Predictions of a model fitted to DFT for known or invented materials (not first-principles results)

[ML-r²SCAN+rVV10 with HSE06 band edges] ML MoSi2N4/As(01-12) interface (remark: this method failed a lab check): Schottky barrier to the conduction band = 0.78 eV
[an ML model of a dielectric-dependent hybrid with spin–orbit coupling] junction between β-Al0.25In0.25Ga1.5O3 and β-Al1.25In0.5Ga0.25O3, pseudomorphic on β-Al0.25Ga1.75O3(001) (remark: this method failed a lab check): conduction band offset (second layer relative to the first layer) = 0.41 eV
[ML-r²SCAN+U] FeIn2GaO6 (R3): electron band mass = 5.3 m0
[ML-r²SCAN+rVV10 with HSE06 band edges] Re(0001) on ZnO(11−20) (wurtzite structure): Schottky barrier to the conduction band = -0.01 eV
[ML-r²SCAN with hybrid band edges] amorphous Ti0.9Zr0.1O2 on monolayer MoS2 (remark: a learned potential made the glass; this method failed a lab check): conduction-edge offset (insulator minus the semiconductor) = 0.48 eV
[ML-r²SCAN+rVV10] Mg2Pd2In (P-3m1): predicted bandgap energy = 0.00 eV
[ML-DFT-r2SCAN] Gd2H4S (R-3m), (0001) surface, from the bulk band edges: E_vac − E_VBM = 5.39 eV
[ML-DFT-r2SCAN] Mn3Nb5Al9Fe3Ru3 (I4mm), (001) surface: E_vac − EF = 3.84 eV
[ML-r²SCAN with HSE06 band edges] Bi3Y5O12 (Ia-3d), vacant Bi site, growth conditions giving the lowest defect formation energy (remark: further charges may be stable): formation energy with the Fermi level at midgap = -0.25 eV
[ML-r²SCAN+rVV10] monolayer ZrSe2 on ZrSiTe: unrelaxed work of adhesion = 0.27 J/m2
[ML-r²SCAN+rVV10] TlSb2I3 (C2/m), (100)-oriented surface: E_vac − E_VBM = 5.24 eV
[an ML model of the study of adsorption in HSE06 (starting from r²SCAN's structures)] Mg3Ni2Ga (Fd-3m), (110) surface: F adsorption energy (HSE06) = -2.02 eV